## In2Te5 (Cmc21), Te vacancy
ML-HSE06 results
remark: further charges may be stable
ε(0/-1) − Ev: 1.0 eV

## ZnZrMo(PS4)3 (R3c)
ML-HSE06 results
estimated bandgap: 1.6 eV

## tetragonal CoSn2(110)/hexagonal WSe2(0001)
ML-r2SCAN+rVV10 results
remark: this method failed a lab check
ideal work of separation: 0.4 J/m²

## Fm-3m CdF2(110) on P-3m1 SrMg2Sb2(0001)
ML-r2SCAN+rVV10 with HSE06 band edges results
VBO (CdF2 relative to SrMg2Sb2): -5.0 eV

## amorphous Te-Y-O-N (cation ratio Te:Y = 94:6, N/(N+O) = 0.1)
ML-HSE06 results
remark: a learned potential made the glass
estimated bandgap energy with band tails included: 3.1 eV

## crystalline Ti3NbN4 on amorphous HfSiO4
ML-r2SCAN results
remark: a learned potential made the glass; this method failed a lab check
effective work function: 4.0 eV

## Na2Ga2Hg2TeI10 (P-1)
ML-r2SCAN+rVV10 results
mh*: 2.3 m0

## NaRhSiO4 (Pnma)
ML-r2SCAN results
shear modulus: 79 GPa

## Y2RuB3 (R-3m), (0001) surface plane
an ML model of the study of adsorption in HSE06+D4 (starting from r2SCAN's structures) results
HSE06-D4 adsorption energy of CO: -2.9 eV

## K5TlF6 (C2/m), (20-1) surface plane, from the bulk band edges
ML-r2SCAN results
ionization energy: 5.4 eV

## bilayer ThSe3
ML-r2SCAN+rVV10 results
remark: this method failed a lab check
W_sep: 0.28 J/m²

## rhombohedral Ge4As2Te7(0001)/cubic SrTiO3(100) heterojunction, lattice match 2
ML-r2SCAN+rVV10 with HSE06 band edges results
VBO (Ge4As2Te7 relative to SrTiO3): 2.2 eV

## hexagonal Tc(0001)/tetragonal CuInSe2(110)
ML-r2SCAN+rVV10 results
remark: this method failed a lab check
ideal work of separation: 2.1 J/m²

## Pt3Ru on amorphous HfSiO4
ML-r2SCAN results
remark: a learned potential made the glass; this method failed a lab check
effective work function: 5.3 eV

## junction between Si0.8125Ge0.1875 and GaAs0.125P0.5625Sb0.3125, (110) orientation, at the in-plane lattice constant of GaAs
ML-HSE06+SOC results
remark: this method failed a lab check
VBO (Si0.8125Ge0.1875 relative to GaAs0.125P0.5625Sb0.3125): -0.1 eV

## amorphous SiAlBTiOx (Si:Al:B:Ti = 54:19:14:13)
ML-r2SCAN+rVV10 results
remark: a learned potential made the glass
elastic modulus: 65 GPa

## Sc3Ga2BiIrO12 (P-1), substitutional Ti impurity at the Sc site
ML-HSE06 results
remark: further charges may be stable
ε(+1/0) − Ev: 1.5 eV

## amorphous Ge–Sb–Te (31 at.% Ge, 20 at.% Sb and 49 at.% Te)
ML-r2SCAN with HSE06's shift results
remark: a learned potential made the glass; this method failed a lab check
estimated Tauc gap energy ET: 0.4 eV

## NaBaAlSeO6 (F-43m)
ML-HSE06 results
estimated bandgap: 1.6 eV

## Ti4P3/O-terminated diamond(111) stack
ML-r2SCAN with HSE06 band edges results
remark: this method failed a lab check
barrier height ΦBn: 3.3 eV

## Pt (Fm-3m), dilute Co solute
ML-r2SCAN results
solution energy E_sol (elemental solute reference): -0.6 eV

## junction between CdS0.625Te0.375 and MgSe0.8125Te0.1875, (110) orientation, at the in-plane lattice constant of ZnTe
ML-HSE06+SOC results
remark: this method failed a lab check
VBO (CdS0.625Te0.375 relative to MgSe0.8125Te0.1875): 0.7 eV

## amorphous Ga–Se (31 at.% Ga and 69 at.% Se)
ML-r2SCAN+rVV10 results
remark: a learned potential made the glass
formation energy: -0.4 eV atom⁻¹

## PtCu (Pm-3m)
ML-r2SCAN results
plasma frequency ωp: 7.1 eV

## Y4Al6O15 (C2/c)
ML-r2SCAN results
static k value: 12

## MoTi on amorphous Al2O3, interfacial oxygen 7 nm⁻²
ML-r2SCAN results
remark: a learned potential made the glass
unrelaxed work of adhesion: 2.5 J/m²

## Nd3ZrCIO8 (Pnma)
ML-HSE06 results
remark: 4f levels left out
estimated bandgap: 4.2 eV

## V2Mg (Fmmm)
ML-r2SCAN results
bulk modulus B: 81 GPa

## amorphous Si–As–S (45 at.% Si, 8 at.% As and 47 at.% S)
ML-r2SCAN+rVV10 results
remark: a learned potential made the glass
mass density (ρ): 2.2 g/cm³

## amorphous Sn0.7Si0.3O2/4H-SiC insulator-semiconductor interface
ML-r2SCAN with hybrid band edges results
remark: a learned potential made the glass; this method failed a lab check
electron barrier height: -1.3 eV

## Bi2Si3O9 (P63/m), substitutional Au impurity at the Si site, at the allowed chemical potentials that minimize its formation energy
ML-r2SCAN with HSE06 band edges results
remark: further charges may be stable
midgap formation energy: 3.1 eV

## BeCu4Hg7S16 (P2/m), temperature: 300
ML-r2SCAN results
r2SCAN-BTE orientationally averaged lattice thermal conductivity at room temperature in the isotopically pure limit: 0.7 W/mK